Estimates, from a fitted model

# ML-estimated energy of formation [eV atom⁻¹]; ML-estimated T_m [K]; ML-estimated shear modulus [gigapascals]
PdBr is -0.36, 760, 11
CaHgO$_{2}$ is -2.0, 1600, 22
Ge2Au is 0.01, 760, 34
GeMo3S7I6 (P21/c) is -0.48, 770, 10
H$_{8}$In$_{3}$N$_{9}$ (#14) is 0.05, 570, 16
AlO is -2.8, 1900, 66
LaInCo$_{2}$ (#225) is -0.28, 1400, 32
Li$_{2}$Ti$_{3}$O$_{7}$ (#11) is -3.1, 1600, 61
La$_{5}$Sn$_{3}$ is -0.79, 1900, 27
MnOs2 is -0.02, 2500, 170
Tl$_{2}$W$_{2}$O$_{9}$ is -1.6, 1200, 37
EuHg$_{3}$ is -0.46, 920, 17
Co$_{3}$In is 0.02, 1300, 46
EuMg (#62) is -0.14, 960, 14
NiZr$_{6}$O$_{13}$ is -3.5, 2300, 90
RuMg$_{0.75}$As$_{2.17}$ is -0.45, 1400, 59
AsO4 is -0.58, 380, 12
ordered Ca$_{0.5}$Ba$_{0.5}$O (#154) is -3.1, 2200, 48
CeSnO$_{4}$ is -2.9, 2000, 75
LaTl$_{3}$Br$_{6}$ is -1.4, 750, 8
B$_{2}$Se (#164) is -0.26, 1700, 66
HoAs$_{3}$ (#221) is -0.78, 1300, 38
VCr$_{2}$ is -0.01, 2000, 90
AlCMo is -0.29, 2100, 120